compound	theory	valence offset (film less substrate) [eV]
CaZn<sub>2</sub>P<sub>2</sub>(0001) covered by SrSiO<sub>3</sub>(10-1)	ML-r2SCAN+rVV10 with HSE06 band edges	-4.08